Be₃Sc₂Ti₆O₁₈ (P6/mcc, No. 192) by ML-DFT-PBEsol -> K0 189 GPa